Surrogate-model predictions

B1 LaBi(100)/hexagonal Ti(0001) junction; surrogate r²SCAN+rVV10; ideal work of separation (W_sep) 2.07 J/m²
cubic ZrMo2(110)/orthorhombic CdP2(110) junction; surrogate r²SCAN+rVV10 (remark: this method failed a lab check: work of separation); ideal work of separation (W_sep) 3.18 J/m²
Al2O3(11−20) (corundum type)–Zn(0001) interface; surrogate r²SCAN+rVV10 (remark: this method failed a lab check: a work of adhesion's change between two substrates); separation work 0.67 J/m²
hexagonal Cd(0001)/rhombohedral Al2O3(0001) junction; surrogate r²SCAN+rVV10 (remark: this method failed a lab check: work of separation); ideal work of separation (W_sep) 0.76 J/m²
Pd(001) on Ta-ended TaN(0001) (ε-TaN structure); surrogate r²SCAN+rVV10 (remark: this method has passed no lab check, and failed one on pairs that react); separation work 5.83 J/m²
P21/c Pt5Se4(001) on C2/c SrGa4O7(001); surrogate r²SCAN+rVV10 (remark: this method failed a lab check: work of separation); ideal work of separation (W_sep) 0.93 J/m²
FeB-structured HfSi(210)–Ga(010) interface; surrogate r²SCAN+rVV10 (remark: this method has passed no lab check, and failed one on pairs that react); separation work 2.07 J/m²
hexagonal MoN(10-10)/cubic Ca(100) junction; surrogate r²SCAN+rVV10; ideal work of separation (W_sep) 2.29 J/m²
FeB-type TiB(001)/chalcopyrite AgAlTe2(110) junction; surrogate r²SCAN+rVV10 (remark: this method failed a lab check: work of separation); ideal work of separation (W_sep) 2.22 J/m²
bismite-structured Bi2O3(−101)–Mo(110) interface; surrogate r²SCAN+rVV10 (remark: this method failed a lab check: a work of adhesion's change between two substrates); separation work 2.06 J/m²
face-centered cubic Au(111)/MgCu2-type ZrW2(110) junction; surrogate r²SCAN+rVV10; ideal work of separation (W_sep) 4.23 J/m²
tetragonal TaP(001)/monoclinic TaS3(10-2) junction; surrogate r²SCAN+rVV10; ideal work of separation (W_sep) 3.01 J/m²